Predictions of a model fitted to DFT for materials that may not exist (not simulated directly).

tetragonal HfV2O7 (P-4m2, no. 115) by ML-TASK -> predicted band gap 2.73 eV
orthorhombic Nb3Ga (Pnma, no. 62), (201)-oriented surface by ML-r²SCAN -> work function 4.07 eV
RbCaScS3 (Fmm2), at 300 K by ML-r2SCAN+rVV10 -> isotopically pure κ_ph 2.66 W m-1 K-1
Pt3P4 (P-1) by ML-HSE06 -> predicted band gap 0.32 eV
amorphous As13Ge22Se41S24 by an ML model of a learned potential -> mass density 3.54 g/cm^3
tetragonal KNaAl2Te4 (P4/mcc, no. 124) by ML-HSE06 -> ΔH_f -0.86 eV per atom
rhombohedral Na2Y5TaB9 (R-3m, no. 166) by ML-r²SCAN -> rigidity modulus 45.5 GPa
monoclinic Ca3Al2(SeO4)(OH)2F8·2H2O (C2/c, no. 15) by ML-HSE06 -> predicted band gap 7.09 eV
rhombohedral La6Nd2O10NF (R-3m, no. 166) by ML-r2SCAN and r2SCAN+rVV10 -> electronic contribution to the dielectric constant 4.42
LaAl0.75Sc0.25O3/LaScO3 on LaGaO3(001) by an ML model of a dielectric-dependent hybrid with spin–orbit coupling (remark: this method failed a lab check) -> valence band offset ΔE_v (positive if lower in the second layer) -0.09 eV
monoclinic Ca2Ti3O8 (C2/m, no. 12), titanium-site manganese (MnTi) by ML-r2SCAN with HSE06 band edges (remark: further charges may be stable) -> (−/0) charge transition level above the VBM 3.08 eV
GaO(NH2) (Pmm2) by ML-r2SCAN+rVV10 -> average electron effective mass 0.37 m₀
tetragonal Al2S3 (I41/amd, no. 141), aluminum-site magnesium (MgAl) by ML-DD-RSH-CAM (remark: further charges may be stable) -> (−/0) charge transition level above the VBM 0.52 eV
V3Ir/InAlAs2 (001) Schottky contact by ML-r2SCAN with HSE06 band edges (remark: this method failed a lab check) -> E_c − E_F at the interface 0.65 eV
melt-quenched amorphous yttrium tantalum barium titanium oxide (Ta/(Y+Ta+Ba+Ti) = 0.26, Ba/(Y+Ta+Ba+Ti) = 0.13, Ti/(Y+Ta+Ba+Ti) = 0.12) by ML-r2SCAN with HSE06's shift (remark: a learned potential made the glass; this method failed a lab check) -> predicted Tauc band gap 4.74 eV
monoclinic C8H4NiO4 (Cc, no. 9) by ML-r2SCAN+rVV10 -> hole effective mass m_h* 9.6 m₀
monoclinic Mn2P3O10 (P21/m, no. 11) by ML-HSE06 -> electronic contribution to the dielectric constant 3.65
triclinic AgKTeSe3 (P1, no. 1), selenium-site bromine (BrSe), growth conditions giving the lowest defect formation energy by ML-r2SCAN+rVV10 with HSE06 band edges (remark: further charges may be stable) -> defect formation energy at mid-gap 1.11 eV
TlI2 (Pnna) by ML-optB86b-vdW -> predicted band gap 1.00 eV
triclinic NaBaP3O9 (P-1, no. 2) by ML-r2SCAN+rVV10, without spin-orbit coupling, averaged at 300 K, over all directions -> avg. m_h* 10.4 m₀
P4/mmm CoPt(100) on Pnma PbBr2(100) by ML-r2SCAN+rVV10 with HSE06 band edges (remark: this method failed a lab check) -> E_c − E_F at the interface 1.34 eV
Ca6RuN5 (Cmcm) by ML-r²SCAN -> average electron effective mass 6.5 m₀
melt-quenched amorphous Te-S-Si (30 at.% S and 18 at.% Si, balance Te) by ML-HSE06 (remark: a learned potential made the glass) -> predicted E_g (without band tails) 1.76 eV
trigonal Rb2Tl4O7 (P-31m, no. 162), neutral oxygen-site vacancy (VO), oxygen-rich environment by ML-r²SCAN -> formation energy E_f 1.33 eV
amorphous As71Ta29 oxynitride with 11% N by ML-r²SCAN (remark: a learned potential made the glass) -> predicted band gap including tail states 2.80 eV
hexagonal Ag5Ge7TeIr7O34 (P-6m2, no. 187) by ML-r²SCAN -> ΔH_f -1.04 eV per atom
orthorhombic ordered Hg0.25Cd0.75Se (Pmn21, no. 31), mercury-site cobalt (CoHg) by ML-HSE06 (remark: further charges may be stable) -> (−/0) charge transition level above the VBM 1.60 eV
tetragonal Fe3Zn (P4/mmm, no. 123), (110)-oriented surface by ML-RPBE -> E_ads(S) from RPBE -2.14 eV
Sr0.5Pb0.5SnO3/SrZrO3 on LaInO3(001) by an ML model of a dielectric-dependent hybrid with spin–orbit coupling (remark: this method failed a lab check) -> valence band offset ΔE_v (positive if lower in the second layer) 0.88 eV
CsNbS3 (P4mm) by ML-DD-RSH-CAM with spin-orbit coupling -> predicted band gap 1.45 eV
monoclinic Cu2CdGeTe2Se2 (C2, no. 5), interstitial scandium atom (Sc_i) by an ML model of the study of a defect (r2SCAN+rVV10, against HSE06's band edges) (remark: further charges may be stable) -> defect formation energy at mid-gap under the most favorable growth conditions 3.09 eV
tetragonal Na4ZnGa3FeH15 (P42/nnm, no. 134) by ML-r²SCAN -> average electron effective mass 0.81 m₀